# Values estimated by a neural network for possibly hypothetical materials (not simulated directly)

[ML-r2SCAN+rVV10] Pt₃Sn(111) contact to 1L-HfSe₂: unrelaxed separation energy per unit area = 0.82 J/m2
[ML-DFT (r2SCAN)] amorphous Si88Ti8Al4 oxynitride with 18% N (remark: a learned potential made the glass): estimated band gap including tail states = 2.38 eV
[ML-DFT (r2SCAN)] bct indium, dilute Sn solute: impurity solution energy relative to its pure element = 0.41 eV
[ML-DFT (r2SCAN)] NiPt2Si6 in Immm, (110) surface: E_surf = 0.92 J/m2
[ML-DFT (r2SCAN)] CeScSi-type GdTiGe (remark: without LO-TO splitting): top zone-centre optical mode = 249 cm^-1
[ML-DFT (r2SCAN)] zinc rhodium oxide in Cmc2₁, T = 300 K: isotopically pure lattice thermal conductivity = 24.9 W m-1 K-1
[ML-r2SCAN+rVV10] Bi₂Te₂S in R3̄m, S and Te on each other's sites, charge: 0: swap energy ΔE_swap for two nearby atoms = 0.17 eV
[ML-r2SCAN with HSE06's shift] amorphous Ge31As9C15Se45 (remark: a learned potential made the glass; this method failed a lab check): estimated Tauc bandgap Eg = 1.32 eV
[ML-r2SCAN+rVV10] Cu₁₉Sn₂₀I in P3̄m1: estimated band gap Eg = 0.00 eV
[ML-DFT (r2SCAN)] ZrCuGa in F4̄3m, (3 1 1) slab: WF = 3.85 eV
[ML-DFT (PBEsol)] CeNi2 in Fd-3m: shear modulus μ = 44.6 GPa
[ML-DFT (r2SCAN)] ZrRu₂As₂ in I4/mmm: plasma frequency ωp = 4.45 eV
[ML-hybrid DFT (HSE06)] La₄Si₂CN in P2₁3: estimated band gap Eg = 0.00 eV
[ML-r2SCAN+rVV10] TeCl₃ in R3̄: shear modulus μ = 7.2 GPa
[ML-r2SCAN+rVV10 with HSE06 band edges] TmIn₃(100) (Pm3̄m)/KrF₂(112) (I4/mmm) (remark: this method failed a lab check; 4f levels left out): Ec − EF at the interface = 0.54 eV
[an ML model of a dielectric-dependent hybrid with spin–orbit coupling] La0.5Y0.5Al0.5In0.5O3/BaTiO3 on La0.5Y0.5ScO3(001) (remark: this method failed a lab check): valence-band edge of La₀.₅Y₀.₅Al₀.₅In₀.₅O₃ above that of BaTiO₃ = -0.49 eV
[ML-hybrid DFT (HSE06)] Cs₃PuTiCl₈ in P3̄m1: estimated band gap Eg = 2.43 eV
[ML-r2SCAN+rVV10 with HSE06 band edges] RuAl(110) on Ca-ended CaZrO3(010) (orthorhombic perovskite structure): Ec − EF at the interface = 1.93 eV
[ML-r2SCAN+rVV10 with HSE06 band edges] TiSe₂(0001) (P3̄m1)/Ga₂O₃(0001) (R3̄c) (remark: this method failed a lab check): Ec − EF at the interface = 2.87 eV
[ML-r2SCAN+rVV10] K₂SrNpTe₄ in Pmmn: conduction-band effective mass = 6.0 m_e
[ML-r2SCAN+rVV10] BiRhRuO₆ in Imm2: bulk elastic modulus = 166 GPa
[ML-hybrid DFT (HSE06)] Sr₂RhTaS₆ in I4/m, lithium interstitial defect (remark: further charges may be stable): transition level ε(0/+) measured from the VBM = 1.24 eV
[ML-r2SCAN+rVV10] Rb2EuI4 in I4/mmm: estimated band gap Eg = 0.99 eV
[ML-DFT (r2SCAN)] Gd₄Sc₅Bi₂O₈ in C2/m, (1 1 1̄) slab: WF = 2.91 eV
[ML-r2SCAN+rVV10 with HSE06 band edges] Au(110) (Fm3̄m)/CaO(100) (Fm3̄m) (remark: this method failed a lab check): Ec − EF at the interface = 3.05 eV
[an ML model of the study of adsorption in HSE06 (starting from r2SCAN's structures)] Lu₂BiScO₆ in R3̄m, (101̄1) slab: H₂O adsorption energy (HSE06) = -0.87 eV
[ML-HSE06 with spin–orbit coupling] GaAsP (P content 25%)/InAlAs (In content 68.75%) grown on GaAs(001) (remark: this method failed a lab check): conduction-band edge of In₀.₆₈₇₅Al₀.₃₁₂₅As above that of GaAs₀.₇₅P₀.₂₅ = -0.28 eV
[ML-r2SCAN+rVV10] C₂H₂CdIN₃S in Pbcn: E_form = -0.11 eV/atom
[ML-r2SCAN+rVV10 with HSE06 band edges] RbTmO₂(101̄4) (R3̄m) deposited on SnF₄(001) (I4/mmm) (remark: 4f levels left out): valence-band edge of RbTmO₂ above that of SnF₄ = 4.77 eV
[ML-HSE06 with spin-orbit coupling where it matters, averaged at 300 K, over all directions] MgSn₂MoO₆ in R3: average hole effective mass (HSE06) = 0.97 m_e
[ML-DFT (r2SCAN)] KCuTe in P4/nmm, neutral potassium vacancy, K-rich: defect formation enthalpy ΔHf = 1.52 eV
[ML-hybrid DFT (HSE06)] MgV₃Si₂O₈ in C2/c: high-frequency dielectric constant = 3.63